Approximate values from a learned model for known or invented materials (not simulated directly):

1. lanthanum thorium aluminum carbide (La2ThAlC) in P4/mmm, (203) slab: an ML model of the study of adsorption in HSE06+D4 (starting from r2SCAN's structures) ΔE_H* (HSE06+D4) -1.0 eV
2. monolayer PtS2 on Re(10-10): ML-r2SCAN+rVV10 with HSE06 band edges (remark: this method failed a lab check) ΦBn 1.8 eV
3. gold(100)/monolayer platinum ditelluride contact: ML-r2SCAN+rVV10 with HSE06 band edges (remark: this method failed a lab check) ΦBn 0.8 eV
4. TlAuTe in P42/nmc, (001) surface: ML-r2SCAN ionisation energy 4.0 eV
5. RbKSeS3 in P-42_1m: ML-r2SCAN electron effective mass 1.0 m₀
6. Pmc2_1 ScAlN2(110) [wurtzite (10-10)] on P6_3/mmc SrCuAs(10-12): ML-r2SCAN+rVV10 with HSE06 band edges valence-band edge of ScAlN2 above that of SrCuAs -2.7 eV
7. amorphous Si46Ba33Cu21 oxide: ML-r2SCAN+rVV10 (remark: a learned potential made the glass) Young's modulus E 54 GPa
8. Ca2Si2In3Sn in Cm: ML-r2SCAN estimated band-gap energy 0.0 eV